About these data: all values are estimated by a machine-learned model of the named method and are neither calculated nor measured. Some random noise has been added.

We report the ML-estimated r2SCAN+rVV10 work of separation for the Bi(0001)/NbO(110) (niobium monoxide structure) junction incorporating N at an areal density of 9.5 nm^-2 (remark: this method has passed no lab check, and failed one on pairs that react) as 0.8 J/m².
For an interface holding S impurities at 3.6e14 cm⁻² between Ni(111) and rutile-type RuO2(100) (remark: not checked against measurements), the work of separation (relaxed separated slabs minus the joined interface, per unit area, with the impurity on its preferred side) expected from ML-estimated r2SCAN is 1.2 J/m².
For the work of separation after relaxation for a film of AgMg(110) on Si-ended 312 MAX-type Ti3SiC2(0001) with 6.7e14 atoms/cm² of B at the interface (remark: not checked against measurements), the ML-estimated r2SCAN value is 1.6 J/m².
With ML-estimated r2SCAN+rVV10, the film-substrate work of separation (including relaxation, with the impurity remaining on the surface where it is more stable) for the NiAl(110)-on-LiAlO2(100) (γ-LiAlO2 structure) interface carrying Si impurities at 1.0e15 cm⁻² (remark: this method failed a lab check: a work of adhesion's change between two substrates) is about 0.8 J/m2.
If you need the relaxed work of separation for the Cu3Au(111)/rutile-type IrO2(101) interface after the addition of a sheet density of 8.2e14 Mg atoms per cm² (remark: this method has passed no lab check, and failed one on pairs that react), ML-estimated r2SCAN+rVV10 gives 1.4 J/m².
Using ML-estimated r2SCAN, we find that the relaxed film-substrate work of separation for Ir(111) on RuB2(110) (ruthenium diboride structure) with Cl at a coverage of 0.45 ML between them (remark: not checked against measurements) is 0.05 J/m².
